Approximate values from a learned model (not calculations).

ML-r2SCAN+rVV10 gives amorphous W–Si–Hf–O (18.9 at.% W, 5.9 at.% Si, 2.2 at.% Hf and 73 at.% O) (remark: a learned potential made the glass) a Young's modulus of 41.5 GPa. ML-DFT (r2SCAN) predicts that tetragonal Mg3NbCu7As7Pd47 in #123 has a predicted band gap of 0.00 eV. ML-DFT (r2SCAN) predicts that tetragonal Mg4ScSr2Si3 in #115 has a plasma frequency of 2.39 eV. ML-DFT (r2SCAN) gives the (11-20) surface of Ta2Fe3AlSb in R3m a surface energy of 2.48 J/m2. ML-r2SCAN+U predicts that monoclinic TiScFeO5 in #12 has a shear modulus of 68 GPa. ML-r2SCAN+rVV10 gives C8H5ClN2O6 in P-1 a hole mass of 9.1 m_e. ML-DFT (PBEsol) predicts that monoclinic Nb2Ta2TiN6 in #12 has a formation energy of -1.34 eV/atom. ML-r2SCAN with HSE06 band edges gives V5Si3 on BAs(001) (remark: this method failed a lab check) an electron barrier of 1.19 eV. ML-DFT (r2SCAN) gives Y3Rh3Au8 in Immm a resistivity at 300 K of 37.4 μΩ cm. ML-DFT (r2SCAN) predicts that AuGaSiSe4 in I-4 has a static dielectric constant of 11.4. ML-DFT (r2SCAN) predicts that hexagonal AlInGePd3 in #191 has a mean linear thermal expansion at 300 K of 12.4 ppm/K. ML-hybrid DFT (HSE06) predicts that glassy Si0.61Al0.39O1.14N0.44 (remark: a learned potential made the glass) has a predicted gap with tail states of 4.65 eV. ML-DFT (r2SCAN) gives the Ti(Na) alloy at 600 K a free energy of segregation to grain boundaries of -0.27 eV. ML-r2SCAN+rVV10 predicts that monoclinic BiLa4SeS2 in #10 has a shear modulus of 38.4 GPa. ML-DFT (r2SCAN) gives LaRhWO6 in P2/c a predicted band gap of 1.45 eV. ML-DFT (r2SCAN) gives amorphous SiO2/HfO2 with an oxide layer of 75% Sn and 25% Sm (remark: a learned potential made the glass; this method failed a lab check; the HfO2 is largely crystalline) a threshold shift of -0.137 V.